Learned estimates of DFT results for real and hypothetical materials (not first-principles results):

| formula | space group | case | method | remark | result |
|---|---|---|---|---|---|
| rhombohedral Re₅WSc₃ | R-3 | (11-20) face | ML-DFT-r2SCAN | - | work function 3.82 eV |
| monoclinic GeSe₂ | P2₁/c | In_Ge defect | ML-r2SCAN+rVV10 with HSE06 band edges | further charges may be stable | acceptor level (0/-1) above E_v 0.68 eV |
| Ni₂Si deposited on 6H-SiC(0001) | - | - | ML-DFT-r2SCAN | - | interfacial energy per unit area (γ_int) 1.93 J m-2 |
| monoclinic Ga₂CrS₃ | C2/m | (110) face | ML-DFT (LDA) | - | ionisation energy 5.23 eV |
| monoclinic P₂Te₂O₉ | Cc | F_O defect | ML-r2SCAN with HSE06 band edges | further charges may be stable | acceptor level (0/-1) above E_v 3.91 eV |
| BaSi₆ deposited on F-terminated diamond(111) | - | - | ML-r2SCAN with HSE06 band edges | this method failed a lab check | Schottky barrier to the conduction band 0.46 eV |
| trigonal ZnMgTeS | P3m1 | - | ML-DFT-HSE06 | - | electronic part of the relative permittivity (ε_el) 5.39 |
| hexagonal Ni₅K | P6/mmm | - | ML-DFT-r2SCAN | - | electrical resistivity at 300 K 14.1 μΩ cm |
| trigonal La₇Gd₇Y₂₈Te₄As₂₈Pt₃ | P3m1 | - | ML-DFT-r2SCAN | - | G 46.7 GPa |
| tetragonal BeAg₂GeSe₄ | I-4 | Au_Ge defect | ML-DD-RSH-CAM | further charges may be stable | acceptor level (0/-1) above E_v 0.85 eV |
| Co(0001) on CuAl2-structured W₂B(101) | - | - | ML-r2SCAN+rVV10 | this method failed a lab check | ideal work of separation 4.86 J m-2 |
| monoclinic Zr₂La₂O₇ | P2₁ | - | ML-DFT-r2SCAN | - | m_h* 7.0 mₑ |
| 2L-NbC₄O₄F(H₂O)₂ | - | - | ML-r2SCAN+rVV10 | this method failed a lab check | W_sep 0.362 J m-2 |
| trigonal CsSbP₂O₈ | P-3 | - | ML-DFT-r2SCAN | - | bulk modulus B_0 31.4 GPa |
| Ag2BiAlSe4 | Pmn21 | - | ML-r2SCAN+rVV10 | - | G 9.6 GPa |
| tetragonal TiHfSr₂O₆ | P4mm | Liᵢ defect | ML-DFT-HSE06 | further charges may be stable | donor level (+1/0) above E_v 3.79 eV |